Learned estimates of DFT results for possibly hypothetical materials.

1. AlB2-type GdB2(10-11): ML-RPBE adsorption energy of OOH by RPBE 1.73 eV
2. Sc5CN4(310) (I4/m): ML-r2SCAN meta-GGA adsorption energy of O by r2SCAN -0.96 eV
3. CuPd4In (Cmcm), (010) surface: ML-r2SCAN meta-GGA adsorption energy of H by r2SCAN -0.42 eV
4. vanadium silicide (VSi2) (P6422), (0001) facet: ML-BEEF-vdW, on RPBE's structures adsorption energy of H by BEEF-vdW -0.08 eV
5. hafnium nitride (Hf4N3) (I4/mmm), (110) facet: ML-r2SCAN meta-GGA adsorption energy of O by r2SCAN -3.08 eV
6. CoP (Pm-3m), (100) surface: ML-r2SCAN meta-GGA adsorption energy of H by r2SCAN -0.26 eV
7. ScAl43CuIr12 intermetallic (P42/mcm), (111) facet: an ML model of the study of adsorption in HSE06+D4 (starting from r2SCAN+rVV10's structures) adsorption energy of S by HSE06+D4 -2.35 eV
8. CuCaVO4 (Cmcm), (010) surface: ML-r2SCAN meta-GGA adsorption energy of NH3 by r2SCAN -0.98 eV
9. Y2Ni2Pb intermetallic (Cmmm), (010) facet: ML-RPBE adsorption energy of CO by RPBE -1.61 eV
10. Hf8CN4(01-15) (R-3m): ML-RPBE adsorption energy of OH by RPBE -2.38 eV
11. nickel gold selenide (Ni5AuSe8) (F-43m), (111) facet: ML-BEEF-vdW, on RPBE's structures adsorption energy of O by BEEF-vdW 1.64 eV
12. calcium zinc iron nitride (Ca2ZnFeN8) (P63/mmc), (21-30) facet: an ML model of the study of adsorption in HSE06 (starting from r2SCAN's structures) adsorption energy of CO by HSE06 -0.75 eV
13. YOsCu intermetallic (Pnma), (210) facet: an ML model of the study of adsorption in HSE06+D4 (starting from r2SCAN's structures) adsorption energy of H by HSE06+D4 -1.05 eV
14. Mo3Ni3C (Fd-3m), (110) surface: ML-RPBE adsorption energy of C by RPBE 1.11 eV
15. CeLu (P-6m2), (11-22) surface: ML-r2SCAN meta-GGA adsorption energy of CO by r2SCAN -3.20 eV
16. CaLaPd5Sb2 (P4/mmm), (111) surface: ML-RPBE adsorption energy of C by RPBE 3.33 eV